At the ML-r2SCAN level, Al₂Pd₃Ba in P6/mmm, hexagonal shows a plasma frequency of 4.86 eV.
According to ML-r2SCAN, Au₅Al₄Ca in P4/mmm, tetragonal has a plasma frequency of 6.41 eV.
According to ML-r2SCAN, Zr₇ScC₈ in Pmma, orthorhombic has a plasma frequency of 3.61 eV.
According to ML-r2SCAN, Zn₂NbZr₃ in P4/mmm, tetragonal has a plasma frequency of 3.79 eV.